Machine-learning estimates, not calculations

Calculations on Ti3AlN(110) with a Pb(110) overlayer with estimated r2SCAN+rVV10 yield an interface separation energy of 2.62 J/m^2.

With estimated r2SCAN+rVV10, we obtain for SrPd2(111) with a tetragonal MoO2(101) overlayer an interface separation energy of 2.49 J/m^2.